Sn₁₂H₃₀Cl₃CoN₆ (R-3) by ML-r2SCAN+SOC → r2SCAN gap with the coupling 2.40 eV
Ag₂NaFr₃H₆ (P-3m1) by ML-r2SCAN+SOC → r2SCAN gap with the coupling 2.32 eV
LiCdZn₂Bi₂O₆F (P-31c) by ML-r2SCAN+SOC → r2SCAN gap with the coupling 2.65 eV
HgGa2Te4 (I-42m) by ML-r2SCAN+SOC → r2SCAN gap with the coupling 0.55 eV
Bi₂PdNiRb₄ (C2/m) by ML-r2SCAN+SOC → r2SCAN gap with the coupling 0.47 eV
Pt₂U₂CaSrO₁₂ (P321) by ML-r2SCAN+SOC → r2SCAN gap with the coupling 1.34 eV
ordered Hg₀.₅Cd₀.₅Te (Pmc2₁) by ML-r2SCAN+SOC → r2SCAN gap with the coupling 0.17 eV
InSc₃Pb₄O₁₄ (R-3m) by ML-r2SCAN+SOC → r2SCAN gap with the coupling 1.24 eV
MgHf₂La₂K₂O₉ (P1) by ML-r2SCAN+SOC → r2SCAN gap with the coupling 4.42 eV
KHCl (C2/m) by ML-r2SCAN+SOC → r2SCAN gap with the coupling 6.20 eV
RhHf₇P₁₆O₅₆ (P1) by ML-r2SCAN+SOC → r2SCAN gap with the coupling 1.04 eV
Mg₃BaK₄Cs₂O₇ (Cmmm) by ML-r2SCAN+SOC → r2SCAN gap with the coupling 2.95 eV
C₅H₁₁NO₅S (P-1) by ML-r2SCAN+SOC → r2SCAN gap with the coupling 5.80 eV
C₁₈H₁₅UF₃NO (P1) by ML-r2SCAN+SOC → r2SCAN gap with the coupling 1.38 eV
PuCaRb₂Se₄ (P2/m) by ML-r2SCAN+SOC → r2SCAN gap with the coupling 0.52 eV
AlAgTe₂ (C2) by ML-r2SCAN+SOC → r2SCAN gap with the coupling 1.51 eV
In₂LaFrBr₆ (R3) by ML-r2SCAN+SOC → r2SCAN gap with the coupling 3.10 eV
TaYLaLiO₆ (Pc) by ML-r2SCAN+SOC → r2SCAN gap with the coupling 4.71 eV
C₁₂H₂₈O₄P₂Te₄ (P-1) by ML-r2SCAN+SOC → r2SCAN gap with the coupling 1.42 eV
Nb₇LaO₁₉ (P-6c2) by ML-r2SCAN+SOC → r2SCAN gap with the coupling 2.83 eV
KCaLaF6 (Cmcm) by ML-r2SCAN+SOC → r2SCAN gap with the coupling 7.28 eV
BaCsSbS₄ (P1) by ML-r2SCAN+SOC → r2SCAN gap with the coupling 2.56 eV
Ca₂BaAs₂ (Pmmm) by ML-r2SCAN+SOC → r2SCAN gap with the coupling 1.58 eV
ZrMgK₂Se₄ (R-3) by ML-r2SCAN+SOC → r2SCAN gap with the coupling 1.47 eV
TiSn7O16 (C2) by ML-r2SCAN+SOC → r2SCAN gap with the coupling 2.34 eV
Zn₂O₃H₂ (P-3m1) by ML-r2SCAN+SOC → r2SCAN gap with the coupling 2.12 eV
Zn2MnTa2O8 (C2/c) by ML-r2SCAN+SOC → r2SCAN gap with the coupling 2.69 eV
Te₆H₁₇Cl₂Ta₃O₅Pt (P-1) by ML-r2SCAN+SOC → r2SCAN gap with the coupling 1.11 eV
TiMgCu₂Te₄ (P-42m) by ML-r2SCAN+SOC → r2SCAN gap with the coupling 0.97 eV
C₁₇H₁₈N₂S (P2₁) by ML-r2SCAN+SOC → r2SCAN gap with the coupling 3.11 eV
MgPrGeBr (R-3m) by ML-r2SCAN+SOC (remark: 4f levels left out) → r2SCAN gap with the coupling 0.85 eV
Be2SiSnMo2O12 (P21) by ML-r2SCAN+SOC → r2SCAN gap with the coupling 2.93 eV